Machine-learning estimates, not calculations

Fd3̄m YIr₂(111) deposited on Fm3̄m MgSe(100) by ML-r2SCAN+rVV10 (remark: this method failed a lab check: work of separation) → work of separation per unit area 1.83 J m-2